Estimated by a model fitted to DFT

Compound & Space group & System & Functional & Result \\
\hline
β-Si$_3$N$_4$ & P6$_3$/m, #176 & K$_{\mathrm{i}}$-Al$_{\mathrm{Si}}$ & ML-predicted HSE06 & binding energy (positive if they attract) (Al_Si(0) + K_i(+1) → Al_Si–K_i(+1)) 0.28 eV \\
monoclinic ZrO$_2$ & - & Fe$_{\mathrm{i}}$-P$_{\mathrm{O}}$ & estimated HSE06 & binding energy (positive if they attract) (P_O(+5) + Fe_i(+2) → P_O–Fe_i(+7)) -0.75 eV \\